cubic V3Sb (110) with a hexagonal TaSi2 (0001) overlayer, fit 2 was studied in ML-r2SCAN+rVV10 (remark: this method failed a lab check), where its work per unit area to separate the interface into two free surfaces equals 5.43 J/m^2.